Surrogate-model predictions

At the ML-predicted r2SCAN+rVV10 level, tetragonal InBi (001) on a tetragonal Na₂HgO₂ (001) substrate (remark: this method failed a lab check: work of separation) shows a W_sep of 0.3 J m⁻².
According to ML-predicted r2SCAN+rVV10, hexagonal Na₃Sb (101̄0) on a 4H-CdBr₂ (0001) [4H polytype] substrate has a W_sep of 0.3 J m⁻².
At the ML-predicted r2SCAN+rVV10 level, the interface between CuAu (101) and Pt-terminated delafossite-structured PtCoO₂ (0001) (remark: this method has passed no lab check, and failed one on pairs that react) shows a W_sep of 4.2 J m⁻².
According to ML-predicted r2SCAN+rVV10, tetragonal NbTe₄ (100) on a hexagonal Zn (0001) substrate has a W_sep of 0.5 J m⁻².
At the ML-predicted r2SCAN+rVV10 level, monoclinic NbSe₃ (001) on a cubic Ti₂C (110) substrate shows a W_sep of 3.7 J m⁻².
According to ML-predicted r2SCAN+rVV10, trigonal Co₂AlSi₂ (0001) on a hexagonal WSe₂ (0001) substrate (remark: this method failed a lab check: work of separation) has a W_sep of 0.3 J m⁻².
At the ML-predicted r2SCAN+rVV10 level, rhombohedral KErS₂ (0001) on an orthorhombic Ta₃N₅ (001) substrate shows a W_sep of 0.6 J m⁻².
At the ML-predicted r2SCAN+rVV10 level, marcasite-type NiSb₂ (010) on a cubic NbC (100) substrate shows a W_sep of 1 J m⁻².
At the ML-predicted r2SCAN+rVV10 level, L21 Co₂FeAl (111) on a bcc Na (110) substrate shows a W_sep of 1.6 J m⁻².
At the ML-predicted r2SCAN+rVV10 level, I4/mcm W2B(101) on Fd-3m Ge(100) (remark: this method failed a lab check: work of separation) shows a W_sep of 3.2 J m⁻².
At the ML-predicted r2SCAN+rVV10 level, tetragonal Ti₅Te₄ (100) on a tetragonal InGaAs₂ (112) [zincblende (110)] substrate (remark: this method failed a lab check: work of separation) shows a W_sep of 0.4 J m⁻².
At the ML-predicted r2SCAN+rVV10 level, B20 PdGa (110) on a cubic Nb₃Al₂C (110) substrate shows a W_sep of 3.5 J m⁻².
At the ML-predicted r2SCAN+rVV10 level, orthorhombic CaAg (010) on a rock-salt LaBi (100) substrate shows a W_sep of 0.9 J m⁻².
At the ML-predicted r2SCAN+rVV10 level, orthorhombic Ag₃Sn (001) on a cubic TaC (100) substrate shows a W_sep of 1.4 J m⁻².
According to ML-predicted r2SCAN+rVV10, the interface between Cr (110) and lithium metasilicate-structured Li₂SiO₃ (100) (remark: this method failed a lab check: a work of adhesion's change between two substrates) has a W_sep of 0.7 J m⁻².
According to ML-predicted r2SCAN+rVV10, rhombohedral LiPb (112̄0) on a hexagonal BaAgSb (0001) substrate (remark: this method failed a lab check: work of separation) has a W_sep of 0.5 J m⁻².
At the ML-predicted r2SCAN+rVV10 level, Pm-3m PdCu3(110) on Fm-3m Au(110) shows a W_sep of 2.9 J m⁻².
At the ML-predicted r2SCAN+rVV10 level, Fm-3m Mg2Ge(110) on Cc Cu2GeS3(010) shows a W_sep of 1.1 J m⁻².
According to ML-predicted r2SCAN+rVV10, tetragonal V₃B₂ (100) on an antiperovskite Ti₃AlN (100) substrate has a W_sep of 4.5 J m⁻².
At the ML-predicted r2SCAN+rVV10 level, GaSe (0001) [P6₃/mmc] on a cubic Rb₂O (111) substrate shows a W_sep of 0.3 J m⁻².
At the ML-predicted r2SCAN+rVV10 level, Pbcn V2C(110) on Pmmn CrSBr(001) (remark: this method failed a lab check: work of separation) shows a W_sep of 0.8 J m⁻².
According to ML-predicted r2SCAN+rVV10, bcc Ta (100) on a pyroxene-type BiGaO₃ (001) substrate (remark: this method failed a lab check: work of separation) has a W_sep of 2.5 J m⁻².
According to ML-predicted r2SCAN+rVV10, trigonal MgI₂ (011̄1) on a rhombohedral MgCN₂ (011̄2) substrate has a W_sep of 0.3 J m⁻².
At the ML-predicted r2SCAN+rVV10 level, tetragonal Ba₃SiO₅ (112) on a tetragonal CuAlS₂ (110) substrate shows a W_sep of 1 J m⁻².
At the ML-predicted r2SCAN+rVV10 level, AuCu3-type TmIn₃ (110) on a trigonal HfSe₂ (0001) substrate (remark: this method failed a lab check: work of separation) shows a W_sep of 0.9 J m⁻².
At the ML-predicted r2SCAN+rVV10 level, tetragonal Y₂BiO₂ (001) on a cubic TlBr (100) substrate (remark: this method failed a lab check: work of separation) shows a W_sep of 0.8 J m⁻².
According to ML-predicted r2SCAN+rVV10, antifluorite Na₂O (110) on a palmierite-type Sr₃V₂O₈ (011̄2) substrate has a W_sep of 1.1 J m⁻².
At the ML-predicted r2SCAN+rVV10 level, cubic Co₂MnSi (110) on an orthorhombic LaRh (001) substrate shows a W_sep of 2.8 J m⁻².
At the ML-predicted r2SCAN+rVV10 level, cubic SrMnO₃ (111) on an α-GaGeTe (0001) substrate shows a W_sep of 0.5 J m⁻².
At the ML-predicted r2SCAN+rVV10 level, cubic SrPd₂ (110) on a B2 ErMg (110) substrate shows a W_sep of 2.9 J m⁻².
At the ML-predicted r2SCAN+rVV10 level, hexagonal Zr (0001) on a cubic NiAl (110) substrate shows a W_sep of 3.8 J m⁻².
According to ML-predicted r2SCAN+rVV10, orthorhombic SrNbO₃ (010) on a tetragonal CuGaSe₂ (110) substrate (remark: this method failed a lab check: work of separation) has a W_sep of 1.2 J m⁻².